Predictions of a model fitted to DFT for possibly hypothetical materials.

| compound | symmetry | functional | Fröhlich coupling constant α for electrons |
|---|---|---|---|
| GaSi3C3N | Pm | ML-r²SCAN | 0.46 |